Estimates, from a fitted model

For each compound: ML-estimated Debye temperature [K]; ML-estimated maximum zone-centre phonon frequency [THz]; ML-estimated T_m [kelvin]; ML-estimated thermal conductivity κ [W/mK]; ML-estimated shear modulus μ [GPa]
Ho4TiFe2O11 | 460, 22, 2002, 2.8, 78
Sr3CaPtO6 | 400, 18, 2115, 1.9, 60
Bi2SnO2Se3 | 200, 13, 1102, 0.9, 28.3
YNSi4 | 530, 18, 1500, 11, 69
Sr2Zn2FeAs2O2 | 260, 13, 1529, 2.2, 40.6
CeW2Au2C | 230, 17, 1914, 6.8, 67
RuB2C | 760, 30, 2032, 59, 173
HfMn2Ga4 [I4/mmm] | 330, 8.3, 1289, 11, 65
Cr0.42W0.58 | 430, 9.1, 2678, 90, 140
BePb2 | 140, 9.6, 675, 21, 15.3
Cs0.9Rb1.1 | 47, 4.0, 314, 25, 0.79
Ce0.273Pr0.637Fe4P11.97 | 660, 15, 1581, 10, 120
Cr3Ge7 | 430, 8.1, 1100, 6.1, 73
Nd0.08Eu0.92Te | 190, 3.8, 1883, 1.7, 23.3
NbTaY | 180, 6.7, 1897, 14, 29.0
B5EuFeMgO11 | 670, 39, 1514, 6.4, 81
BeAs | 480, 16, 1432, 13, 68
In(MnSn)6 [P6/mmm] | 290, 7.1, 1122, 6.7, 42.7
Nb0.05V0.95Se1.043 [Pnma] | 320, 8.4, 1947, 4.2, 48.9
La4Ce3Pt3 | 150, 4.7, 1308, 0.9, 16.3
NaZn | 210, 6.0, 537, 46, 8.8
MgAg2SnSe4 | 180, 8.6, 1119, 0.67, 13.2
NdNi2As6P5 | 390, 12, 1118, 4.5, 60
LaGe3Ru | 300, 8.4, 1526, 20, 47.6
EuCl0.6Br1.4 [Fm-3m] | 180, 5.4, 1050, 1.0, 15.3
Au1.06Zn0.98P0.24As0.72 | 190, 8.2, 983, 5.4, 28.2
LaCdCu [P-62m] | 190, 4.8, 1022, 12, 19.5
NiPdP | 270, 11, 1266, 13, 36.6
Gd4PtPb | 170, 4.6, 1490, 2.3, 25.8
Sm2Al2GeO8 | 520, 26, 1893, 2.4, 73
Rh3Sb14 | 230, 6.2, 979, 3.8, 37.9
Ba6LuV6 | 140, 7.0, 1021, 1.7, 10.5